Calculated results with some random noise added

compound  space group  case  method  remark  result
α-Al2O3  -  nearest-neighbor pair of a V_O vacancy and carbon in place of one aluminum atom  approximate HSE06  C_Al–v_O(-4) can rearrange into a lower defect; C_Al–v_O(-4) may not be converged; C_Al–v_O can rearrange into a lower defect; the host may rearrange around C_Al–v_O(-4); the host may rearrange around C_Al(-3)  binding energy of the complex formed via C_Al(-3) + v_O(-1) → C_Al–v_O(-4) 2.72 eV
crystalline InGaZnO4, with Ga and Zn ordered in rows  -  Si on the Ga site next to interstitial F  approximate HSE06  Si_Ga–F_i(+2) can rearrange into a lower defect; Si_Ga–F_i can rearrange into a lower defect; the host may rearrange around Si_Ga–F_i(+2); F_i(+1) can rearrange into a lower defect; F_i can rearrange into a lower defect  fixed-charge binding energy for Si_Ga(+1) + F_i(+1) → Si_Ga–F_i(+2) -0.86 eV
HfZrO4  Pc  C on O's site next to La on Hf's site, an ordered alloy  approximate HSE06  -  binding energy for all-neutral constituents 2.98 eV
MgO  Fm-3m  complex of boron in place of one magnesium atom and titanium on the magnesium site  approximate HSE06  B_Mg–Ti_Mg can rearrange into a lower defect  binding energy of the pair in charge state -1 0.59 eV
monoclinic ZrO2  -  Mg on Zr's site next to Ti on Zr's site  approximate HSE06  -  pair binding energy for a Fermi level at mid-gap 0.01 eV
4H-SiC  P63mc  Al replacing a Si atom next to a H interstitial  approximate HSE06  -  binding energy of the pair in charge state 0 1.56 eV
beta-Si3N4  -  Si_N-V_N complex  approximate HSE06  -  binding energy (positive if they attract) (Si_N(+1) + v_N(0) → Si_N–v_N(+1)) 1.18 eV
wurtzite ZnO  P63mc  nearest-neighbor pair of N at an O site and substitutional F on the O sublattice  approximate HSE06  F_O–N_O(+5) has rearranged away from the named sites; F_O–N_O(+5) may not be converged; the host may rearrange around N_O(+3)  binding energy evaluated at the valence band's top -1.76 eV
silicon  -  interstitial C beside N replacing a Si atom  approximate HSE06  -  binding energy when E_F lies at the valence band's top 2.99 eV
2H-AlN  -  Zn atom occupying an Al site beside a Zn_Al substitution  approximate HSE06  -  binding energy in the neutral charge state 0.1 eV
monoclinic HfO2  -  Ba on Hf's site next to Sr on Hf's site  approximate HSE06  the host may rearrange around Ba_Hf–Sr_Hf(0); the host may rearrange around Ba_Hf(0); the host may rearrange around Sr_Hf(0)  charge-conserving binding energy for Ba_Hf(0) + Sr_Hf(0) → Ba_Hf–Sr_Hf(0) 2.2 eV
bulk 2H-MoS2  -  N on the S sublattice in the first coordination shell of the C-on-S substitution  approximate HSE06  -  binding energy (positive if they attract) (between neutral defects) 1.04 eV